Values estimated by a neural network for materials that may not exist (not calculations).

1. Zr3GeO8 (space group I-42m), Ge_i, growth conditions most conducive to defect formation: ML-r²SCAN with HSE06 band edges (remark: further charges may be stable) formation energy with the Fermi level at midgap 4.80 eV
2. Ag2TlScTe4 (space group I-4), Ag_Tl, growth conditions most conducive to defect formation: ML-r²SCAN+rVV10 with HSE06 band edges (remark: further charges may be stable) formation energy with the Fermi level at midgap 0.79 eV